Surrogate-model predictions for real and hypothetical materials (not calculations)

MgCu3Al2 (P4/mmm) by ML-r²SCAN => plasma frequency 7.1 eV
Y2PdPt4Ga3 (P-4m2, tetragonal) by ML-r²SCAN => plasma frequency 3.8 eV
SrScAg (P4/nmm, tetragonal) by ML-r²SCAN => plasma frequency 2.7 eV
N2CuZn8 (C2/m, monoclinic) by ML-r²SCAN => plasma frequency 4.6 eV
Ce4O4Se3 (Pbam) by ML-r²SCAN => plasma frequency 0.4 eV
Mn9Co4Ga11 (Cmmm, orthorhombic) by ML-r²SCAN => plasma frequency 2.7 eV
La2MgPt3Zn4 (P-4m2, tetragonal) by ML-r²SCAN => plasma frequency 4.3 eV
LuAgPb (P63mc, hexagonal) by ML-r²SCAN => plasma frequency 2.0 eV
RuSb4Zn (Cmmm, orthorhombic) by ML-r²SCAN => plasma frequency 2.3 eV
Sc2Ir5LaB2 (P4/mbm, tetragonal) by ML-r²SCAN => plasma frequency 2.8 eV
Np3Hf3CoTe2 (P-62m) by ML-r²SCAN => plasma frequency 2.1 eV
CaNbGa (Pnma, orthorhombic) by ML-r²SCAN => plasma frequency 2.5 eV